Neural-network predictions for real and hypothetical materials (not simulated directly).

| formula | symmetry | theory | crystallographic density D_x [g/cc] |
|---|---|---|---|
| FCuGaSi2 | I-4m2 | ML-r²SCAN | 4.32 |